Estimates, from a fitted model

# ML-estimated bulk modulus [GPa]; ML-estimated heat of formation [eV/atom]; ML-estimated Debye temperature [K]; ML-estimated Young modulus [GPa]
Cu5SSe8W2 29.5 -0.39 200 45.4
BGaMo 223 -0.36 556 325
Hf-Al compound Hf₃Al₂ 120 -0.40 301 188
barium copper germanide BaCuGe 50 -0.45 213 57
praseodymium nickel carbide Pr₆Ni₃C₁₀ 125 -0.38 378 147
lithium hafnium germanide Li₄HfGe₂ 48.9 -0.46 321 73
Zr-Ag compound ZrAg₂ 114 -0.12 268 116
La0.5Y0.5S 89 -2.33 289 106
FeNiSi₂ 191 -0.43 581 263
LiV3Se2O12 51 -1.85 378 71
erbium cobalt silicide ErCoSi₃ [I4mm] 125 -0.63 438 179
erbium osmium boride ErOs₂B₂ 225 -0.48 321 209
Al-Zr-Cr compound Al₄ZrCr₂ 124 -0.33 531 207
CuS₆Sr₂Te 42.6 -1.04 260 51
Ca2FeRe0.6Mo0.4O6 166 -2.49 473 155
La-Al-Ni compound LaAl₀.₁₂Ni₄.₈₈ 136 -0.27 367 162
I₂O₇ 28.2 -0.14 275 58
zinc europium selenide Zn₀.₈Eu₀.₂Se 52 -1.14 234 65
iron chromium sulfide Fe₀.₀₄Cr₁.₉₆S₃ 77 -0.90 415 118
CFNdO₃ [P6̄2c] 106 -2.97 427 113
Sc-Nb compound ScNb₂ 117 -0.03 233 75
YGa1.8Al0.2 75 -0.69 336 133
praseodymium thulium oxide PrTmO₃ 154 -3.85 403 189
OsO3 188 -0.96 381 275